Estimates for ideal, clean interfaces

When the C2/m Ni3Sn4(20-1)/P21/m NbSe3(001) interface is calculated with ML-r²SCAN+rVV10, the interfacial work of separation is 0.9 J m⁻².

We ran ML-r²SCAN+rVV10 on the P63/mmc Co(10-10)/P3221 SiO2(01-11) interface (remark: this method failed a lab check: work of separation) and found that its interfacial work of separation is 1.8 J m⁻².

When R3m NiS(02-21) on Pnma LaInO3(100) is calculated with ML-r²SCAN+rVV10 (remark: this method failed a lab check: work of separation), the interfacial work of separation is 1 J m⁻².

When the C2/m Ni3Sn4(001)/P42/mnm IrO2(100) interface is calculated with ML-r²SCAN+rVV10, the interfacial work of separation is 2.2 J m⁻².

We ran ML-r²SCAN+rVV10 on I4/mcm Co2B(211) on Fd-3m LaPt2(111) and found that its interfacial work of separation is 3.2 J m⁻².

When the I4/m Nb5Se4(100)/F-43m ScNiSb(110) interface is calculated with ML-r²SCAN+rVV10 (remark: this method failed a lab check: work of separation), the interfacial work of separation is 1.2 J m⁻².

When the I4/mcm Ta2Si(101)/P-6m2 WC(10-10) interface is calculated with ML-r²SCAN+rVV10, the interfacial work of separation is 4.6 J m⁻².

We ran ML-r²SCAN+rVV10 on the P4/mmm TiAlN2(001) [rock salt (100)]/P4/nmm ZrS(001) interface and found that its interfacial work of separation is 1.2 J m⁻².

When NiAl(110) on HfGeO4(001) (scheelite structure) is calculated with ML-r²SCAN+rVV10 (remark: this method failed a lab check: a work of adhesion's change between two substrates), the interfacial work of separation is 1.2 J m⁻².

When the Fd-3m MgCu2(111)/P3121 AlPO4(0001) interface is calculated with ML-r²SCAN+rVV10 (remark: this method failed a lab check: work of separation), the interfacial work of separation is 2.2 J m⁻².

When I41/amd Sn(110) on P-3m1 SrMg2N2(10-11) is calculated with ML-r²SCAN+rVV10 (remark: this method failed a lab check: work of separation), the interfacial work of separation is 0.8 J m⁻².

We ran ML-r²SCAN+rVV10 on the Cmc21 SrBi2Ta2O9(100)/Pm-3m KMgF3(100) interface and found that its interfacial work of separation is 1 J m⁻².

We ran ML-r²SCAN+rVV10 on the R-3m CsICl2(01-12)/I-42d CuAlSe2(101) interface and found that its interfacial work of separation is 0.6 J m⁻².

We ran ML-r²SCAN+rVV10 on the I4/mmm In(001)/Fm-3m Co2MnSi(110) interface and found that its interfacial work of separation is 2.2 J m⁻².

When a Hf(0001)/Ta-terminated Ta2AlC(0001) (211 MAX type) stack is calculated with ML-r²SCAN+rVV10 (remark: this method has passed no lab check, and failed one on pairs that react), the interfacial work of separation is 4.8 J m⁻².

When Fm-3m Pt(111) on P-3m1 La2O2S(0001) is calculated with ML-r²SCAN+rVV10 (remark: this method failed a lab check: work of separation), the interfacial work of separation is 1.4 J m⁻².